Machine-learning estimates for real and hypothetical materials:

ML-DFT (r2SCAN) predicts that Co83Si9Nb8 amorphous alloy (remark: a learned potential made the glass) has a density of 8.5 g/cm3.

ML-r2SCAN+rVV10 with HSE06 band edges predicts that Cl_S in cubic K3 Nb1 S4 in P-43m, No. 215 (remark: further charges may be stable) has a (+/0) donor level above the valence band of 2.4 eV.

ML-hybrid DFT (HSE06) gives amorphous Y44Si29Sc20Ta7 oxide (remark: a learned potential made the glass) a predicted Eg including tail states of 5.4 eV.

ML-r2SCAN+rVV10 with HSE06 band edges predicts that the WSe2(0001) [P63/mmc]/RuAl2(111) [Fddd] heterojunction has a valence band lineup (WSe2 measured from RuAl2) of -1.2 eV.